Values estimated by a neural network for materials that may not exist:

ML-r²SCAN run on SiBe7B2 in P4mm finished: volumetric mass density = 2.29 g/cm3
ML-r2SCAN+U run on Mg2NbSi7Ni3O21 in C2/c, at 300 K finished: tunnelling contribution as a percentage of thermal conductivity = 14.8